Approximate values: calculated results with some random noise added.

The approximate r²SCAN+rVV10 with HSE06 band edges number for the hole barrier of SiO₂ (101) (I4̄2d) covered by monoclinic MoO₂ (010) (remark: this method failed a lab check: a barrier's change between two metals on one substrate) is about 4.82 eV.
We consider PtZn deposited on SiGe (110) (remark: this method failed its lab check), for which the approximate r²SCAN with HSE06 band edges hole barrier is about 0.71 eV.
In this work, the hole barrier for P63/mmc Hf(10-10) on Cmc21 Si2N2O(110) (remark: this method failed a lab check: a barrier's change between two metals on one substrate) at the approximate r²SCAN+rVV10 with HSE06 band edges level is 3.61 eV.
Checked the approximate r²SCAN with hybrid band edges hole barrier for GaN covered by a-Hf₀.₈Mg₀.₂O₁.₈ (remark: a learned potential made the glass) and got about 1.06 eV.
Evaluating the hole barrier for FeSn on AlN(000-1) (remark: this method failed its lab check) with approximate r²SCAN with HSE06 band edges gives 2.34 eV.
Result for La deposited on CdS (0001) (remark: this method failed a lab check: a barrier's change between two contacts on one III–V crystal; this method failed a lab check: a barrier's change between two nitrides or other such compounds on Si or Ge), approximate r²SCAN with HSE06 band edges level, hole barrier: 2.56 eV.
Here the hole barrier for the graphite–single-layer α-In₂Se₃ (tetrahedral In down) interface (remark: this method failed a lab check: a barrier's change between two contacts, against spectra) is given by approximate r²SCAN+rVV10 with HSE06 band edges as about 0.58 eV.
The hole barrier obtained with approximate r²SCAN with HSE06 band edges for YCu₅ deposited on AlGaN₂ (0001̄) (remark: this method failed its lab check) is 1.8 eV.
When V deposited on Si (111) is treated with approximate r²SCAN with HSE06 band edges, the hole barrier is 0.4 eV.
We consider Yb deposited on O-terminated diamond (111) (remark: this method failed its lab check), for which the approximate r²SCAN with HSE06 band edges hole barrier is about 1.12 eV.
